Estimated by a model fitted to DFT

| crystal | theory | remark | work of separation [J/m²] |
|---|---|---|---|
| ZrTe3(001)/Ta(100) | ML-r2SCAN+rVV10 | - | 2.6 |
| rock salt-structured VN(001) covered by Cu3Au(111) | ML-r2SCAN+rVV10 | this method has passed no lab check, and failed one on pairs that react | 1.66 |
| WB2(0001)/Nb3Pt(110) | ML-r2SCAN+rVV10 | - | 5.18 |
| C2/m Hf2Te(100) on Fd-3m PrPt2(100) | ML-r2SCAN+rVV10 | - | 2.34 |
| SmRh(111)/Mo(111) | ML-r2SCAN+rVV10 | - | 4.09 |